Estimated by a model fitted to DFT

ScPd3 (100) [Pm-3m]/Ag2ZnSiS4 (010) [Pc] interface
functional: surrogate r²SCAN+rVV10
remark: this method failed a lab check: work of separation
work of separation (WoS): 1.7 J m⁻²

Pm-3m ZrRu(110) on Pnnm In4Te3(010)
functional: surrogate r²SCAN+rVV10
remark: this method failed a lab check: work of separation
work of separation (WoS): 1.2 J m⁻²

I4/m Ti5Se4(110) on R3m InSe(0001)
functional: surrogate r²SCAN+rVV10
remark: this method failed a lab check: work of separation
work of separation (WoS): 0.4 J m⁻²

Ta2Se (001) [P4/nmm]/MoSi2 (001) [I4/mmm] interface
functional: surrogate r²SCAN+rVV10
work of separation (WoS): 0.7 J m⁻²